Estimates for ideal, clean interfaces

## Ce(001)/β-gallia-type Ga2O3(100) interface
ML-predicted r2SCAN+rVV10 results
remark: this method failed a lab check: a work of adhesion's change between two substrates
work of separation: 1.56 J/m2

## NdPt2(100) (Fd-3m) deposited on SrPd2(100) (Fd-3m)
ML-predicted r2SCAN+rVV10 results
work of separation: 3.4 J/m2

## Nb2Se(100) (C2/m) deposited on FeCo(110) (Pm-3m)
ML-predicted r2SCAN+rVV10 results
work of separation: 3.1 J/m2

## P4132 Nb3Al2C(110) on R-3m SrCN2(01-12)
ML-predicted r2SCAN+rVV10 results
remark: this method failed a lab check: work of separation
work of separation: 1.11 J/m2

## Nb3Se4(10-10) (P63/m) deposited on La2O2S(0001) (P-3m1)
ML-predicted r2SCAN+rVV10 results
remark: this method failed a lab check: work of separation
work of separation: 1.06 J/m2

## TaNi2(112) (I4/mmm) deposited on Ir(100) (Fm-3m)
ML-predicted r2SCAN+rVV10 results
work of separation: 5.47 J/m2

## TaN(10-10) (P-62m) deposited on SrH2(011) (Pnma)
ML-predicted r2SCAN+rVV10 results
remark: this method failed a lab check: work of separation
work of separation: 2.02 J/m2

## C2/m NbTe2(20-1) on F-43m YNiBi(110)
ML-predicted r2SCAN+rVV10 results
remark: this method failed a lab check: work of separation
work of separation: 0.95 J/m2

## Pa-3 MgSe2(100) on Cmcm InBr(010)
ML-predicted r2SCAN+rVV10 results
work of separation: 0.36 J/m2

## ThTe(111) (Pm-3m) deposited on CoGe2(110) (Cmce)
ML-predicted r2SCAN+rVV10 results
work of separation: 3.04 J/m2

## FePd(001) (P4/mmm) deposited on SiS2(100) (Ibam)
ML-predicted r2SCAN+rVV10 results
remark: this method failed a lab check: work of separation
work of separation: 1.01 J/m2

## Pnma Ni2Si(100) on P-1 HfZrO4(001) [baddeleyite (001)]
ML-predicted r2SCAN+rVV10 results
remark: this method failed a lab check: work of separation
work of separation: 1.82 J/m2

## LaPb3(110) (Pm-3m) deposited on BaSiF6(10-10) (R-3m)
ML-predicted r2SCAN+rVV10 results
remark: this method failed a lab check: work of separation
work of separation: 0.6 J/m2

## Pd2B(101) (Pnnm) deposited on Al(111) (Fm-3m)
ML-predicted r2SCAN+rVV10 results
work of separation: 2.81 J/m2

## P21/m HfS3(001) on R3m InSe(0001)
ML-predicted r2SCAN+rVV10 results
work of separation: 0.28 J/m2

## P4/nmm HfSiS(001) on I4/mmm La2BiO2(103)
ML-predicted r2SCAN+rVV10 results
work of separation: 0.76 J/m2

## Nb4O5(100) (P42/nmc) deposited on CoAl(110) (Pm-3m)
ML-predicted r2SCAN+rVV10 results
work of separation: 3.4 J/m2

## TiGa3(112) (I4/mmm) deposited on Cu3VS4(110) (P-43m)
ML-predicted r2SCAN+rVV10 results
remark: this method failed a lab check: work of separation
work of separation: 1.28 J/m2

## TaIrTe4(001) (Pmn21) deposited on TiAl3(101) (I4/mmm)
ML-predicted r2SCAN+rVV10 results
work of separation: 1.07 J/m2

## ZrRh3(100) (Pm-3m) deposited on Ba3TiS5(001) (I4/mcm)
ML-predicted r2SCAN+rVV10 results
remark: this method failed a lab check: work of separation
work of separation: 1.54 J/m2

## K2PtCl4(100) (P4/mmm) deposited on Ba2ZnSb2(110) (Ibam)
ML-predicted r2SCAN+rVV10 results
work of separation: 0.52 J/m2

## CaMg2Sb2(0001) (P-3m1) deposited on Tl2O(0001) (R-3m)
ML-predicted r2SCAN+rVV10 results
work of separation: 0.43 J/m2

## P213 RhSi(100) on Fm-3m MgS(100)
ML-predicted r2SCAN+rVV10 results
remark: this method failed a lab check: work of separation
work of separation: 0.66 J/m2

## Ti2AlN(0001) (P63/mmc) deposited on YSi(001) (Cmcm)
ML-predicted r2SCAN+rVV10 results
work of separation: 3 J/m2